amorphous As72Al28 oxynitride with 40% N
functional: an ML model of a learned potential
mass density (ρ): 3.91 g/cm3